monolayer GeSe on Bi(0001)
functional: ML-r2SCAN+rVV10
unrelaxed work of separation: 0.4 J/m²

Mg4SnO4(OH)2 (Cmce), (100)-oriented surface
functional: ML-r2SCAN+U+rVV10
ionization potential: 5.3 eV

Rb2ZrTa2WO11 (P-1), (110) surface
functional: ML-r2SCAN meta-GGA
surface energy: 0.7 J/m²

Pb(111) on Ta3N5(110) (pseudobrookite structure)
functional: ML-r2SCAN+rVV10
remark: this method failed a lab check
work of separation: 0.7 J/m²

LiCuBr3 (C2/c)
functional: ML-r2SCAN+rVV10
mean electron effective mass: 8 electron masses

AlAgO2 (Pmma)
functional: ML-r2SCAN+rVV10
predicted band gap: 1.3 eV

AuIn2 contact to F-terminated diamond(110)
functional: ML-r2SCAN with HSE06 band edges
remark: this method failed a lab check
electron barrier: 0.6 eV

B2O3 (Pbcn), for T = 300 K
functional: ML-r2SCAN meta-GGA
isotopically pure lattice thermal conductivity: 89 W/(m K)